Machine-learning estimates, not calculations

| Formula | Symmetry | Case | Theory | Remark | Result |
|---|---|---|---|---|---|
| alpha-quartz GeO2 | P3_121 | calcium incorporated on the germanium sublattice adjacent to silicon incorporated on the germanium sublattice (Ca_{Ge}–Si_{Ge}) | ML-estimated DFT-HSE06 | shallow levels aren't counted | (0/+) donor level below the conduction band 4.46 eV |
| monoclinic ZrO2 | P21/c | I on O's site next to Zn on Zr's site | surrogate DFT-HSE06 | shallow levels aren't counted | (2−/−) double acceptor level below the conduction band 0.06 eV |
| HfZrO4 | Pc | N on O's site next to interstitial Co, an ordered alloy | ML-estimated DFT-HSE06 | shallow levels aren't counted | (4+/6+) transition level below the conduction band 4.38 eV |
| hexagonal La2O3 | P-3m1 | Sn on La's site next to interstitial Cl | surrogate DFT-HSE06 | shallow levels aren't counted | (4−/2−) transition level below the conduction band 0.33 eV |
| h-BN | P6_3/mmc | cadmium incorporated on the boron sublattice adjacent to molybdenum incorporated on the boron sublattice (Cd_{B}–Mo_{B}) | surrogate DFT-HSE06 | shallow levels aren't counted | (0/+) donor level below the conduction band 3.52 eV |
| beta-Ga2O3 | - | aluminum incorporated on the gallium sublattice adjacent to an interstitial fluorine atom (Al_{Ga}–F_{i}) | ML-DFT-HSE06 | shallow levels aren't counted | (−/0) acceptor level below the conduction band 2.81 eV |
| wurtzite GaN | - | fluorine incorporated on the nitrogen sublattice adjacent to an interstitial beryllium atom (F_{N}–Be_{i}) | ML-predicted DFT-HSE06 | shallow levels aren't counted | (0/2+) transition level below the conduction band 0.26 eV |
| wurtzite AlN | P6_3mc | carbon incorporated on the aluminum sublattice adjacent to tin incorporated on the aluminum sublattice (C_{Al}–Sn_{Al}) | estimated DFT-HSE06 | shallow levels aren't counted | (0/+) donor level below the conduction band 2.22 eV |